At the ML-r²SCAN level, Sr9Ca3Zn8Ge16 (C2/m) shows a bulk modulus of 53 GPa.